tetragonal Ga5Fe5S6O9 in I4/mcm
functional: ML-r2SCAN+U
log moment slope with log volume: 0.21

MoFeSn in Pm
functional: ML-DFT (r2SCAN)
log moment slope with log volume: 2.97

tetragonal TiFeIr4Ga2 in P4/mmm
functional: ML-DFT (r2SCAN)
log moment slope with log volume: 0.35

tetragonal SrLaCuCoO5 in P4mm
functional: ML-r2SCAN+U
log moment slope with log volume: 0.15

triclinic CdFe2(AsO4)2(OH)2 in P-1
functional: ML-r2SCAN+U
log moment slope with log volume: 0.04

orthorhombic HoCoB4 in Pbam
functional: ML-DFT (r2SCAN)
remark: 4f moments left out
log moment slope with log volume: 3.48

Ni2Yb(BO3)2Cl in P21/m
functional: ML-DFT (r2SCAN)
log moment slope with log volume: 0.03

triclinic Sr3Lu6Mn11ZnO34 in P-1
functional: ML-r2SCAN+U
log moment slope with log volume: 0.36

rhombohedral V6GeSb in R-3m
functional: ML-DFT (r2SCAN)
log moment slope with log volume: 8.22

tetragonal MoCoNi6 in P4/mmm
functional: ML-DFT (r2SCAN)
log moment slope with log volume: 0.77